{"compound": "In3Li9O2", "space_group": "C2/m, No. 12", "method": "ML-r²SCAN", "phonon band center [cm^-1]": 279}
{"compound": "KHoW2O8", "space_group": "C2/c", "method": "ML-r²SCAN", "phonon band center [cm^-1]": 368}
{"compound": "BCu9V2", "space_group": "Fm-3m, No. 225", "method": "ML-r²SCAN", "phonon band center [cm^-1]": 207}
{"compound": "AlMnS4Sc", "space_group": "Imma, No. 74", "method": "ML-r²SCAN", "phonon band center [cm^-1]": 230}